Output of a DFT surrogate (not calculations):

## InGd7N8 in Cm, neutral V(Gd) center, gadolinium-rich environment
ML-DFT-r2SCAN results
formation energy: 8.02 eV